| Compound | Symmetry | Functional | Average sound velocity [km s⁻¹] |
|---|---|---|---|
| quadruple perovskite GdCu3Mn4O12 | - | ML-r2SCAN+U | 4.5 |
| Sr6Cd16N | C2/m | ML-r2SCAN | 1.9 |
| Er24Mn10Ga3Si12Ge5 | Im-3 | ML-r2SCAN | 2.9 |
| Zr2IrZn3 | P63/mmc | ML-r2SCAN | 3.0 |
| LaAl3Si | I4mm | ML-r2SCAN | 3.1 |
| Zn4SnGe | P4/mmm | ML-r2SCAN | 1.9 |
| AgBiGe2Te6 | C2/c | ML-r2SCAN | 1.5 |
| YMgBeSiP | I4mm | ML-r2SCAN | 4.6 |
| Zr3NbCu2Zn3 | P-62m | ML-r2SCAN | 3.0 |
| C11H11NO5Zn | P-1 | ML-r2SCAN+rVV10 | 2.5 |
| ScHfSi | P4/nbm | ML-r2SCAN | 3.2 |
| BiMgScS4 | P3m1 | ML-r2SCAN | 2.7 |
| Sc3NiHf8 | R3m | ML-r2SCAN | 2.4 |
| La3Mg4PaZn12Cu4 | Amm2 | ML-r2SCAN | 2.6 |
| CuSrZn2 | P4/mmm | ML-r2SCAN | 2.2 |
| GaTi4Se8 | R-3m | ML-r2SCAN | 2.6 |
| ZnFeCoPtF11 | P21/c | ML-r2SCAN+U | 2.6 |
| TaBW3C3 | P4/mmm | ML-r2SCAN | 4.3 |
| TlPbPSe4 | Pna21 | ML-r2SCAN+rVV10 | 1.5 |
| Sc4InSiC2 | P-6m2 | ML-r2SCAN | 4.5 |
| Zr3CoNiAuAl3 | P-6 | ML-r2SCAN | 3.6 |
| Sr8Co3Ni21Sn4Ge4 | Pmmm | ML-r2SCAN | 2.8 |
| HfZrBiSb | Cmmm | ML-r2SCAN | 2.5 |
| BaZrS3 | Pnma | ML-r2SCAN | 3.2 |
| Lu5Pd2Bi | I4/mcm | ML-r2SCAN | 1.7 |
| Pb4O2(SeO4)(OH)2 | P-1 | ML-r2SCAN+rVV10 | 1.5 |
| Cd2MnSn2O8 | Pc | ML-r2SCAN+U | 3.4 |
| Nb3VRu2 | Cmmm | ML-r2SCAN | 3.5 |
| YRhGe | P4/nmm | ML-r2SCAN | 3.1 |
| MnGeTeO6 | Pna21 | ML-r2SCAN | 4.3 |
| ScMgCu2Ga2 | P4/m | ML-r2SCAN | 3.3 |
| Mg7Si3Tc5Mo5 | Cmmm | ML-r2SCAN | 3.6 |